Neither calculated nor measured, every value below is a machine-learned model's estimate of what the named method would find. Some random noise has been added.

Evaluating the relaxed adhesion energy (work per area to split the interface, minimized over which surface keeps the impurity) for the Cr(110)/NiGe(210) (MnP structure) boundary decorated with a sheet density of 7.0e14 N atoms per cm² (remark: this method has passed no lab check, and failed one on pairs that react) with ML-estimated r2SCAN+rVV10 gives about 1.80 J/m2.
In ML-estimated HSE06, the cumulative binding energy associated with the vacancy-dopant cluster Mg3SeV in Ge (Fd-3m) (remark: all defects neutral) is 5.33 eV.
For the Co interstitial and the N_O substitutional defect in adjacent positions in the Cu2O (Pn-3m) lattice, we find the ML-estimated HSE06 association energy (energy released on pairing, with all species neutral) to be about 2.31 eV.
Result for La2SiO5(100) (X1 oxyorthosilicate structure) covered first with H at a coverage of 0.70 ML and then with Pb(111) (remark: not checked against measurements), ML-estimated r2SCAN level, work of separation (relaxed separated slabs minus the joined interface, per unit area, with the impurity on its preferred side): 0.1 J/m².
Modelling a vacancy on the Se sublattice next to one P atom in place of a host Se atom in monolayer WSe2 (remark: all defects neutral) with ML-estimated HSE06, one finds that the defect-defect binding energy is about 0.67 eV.
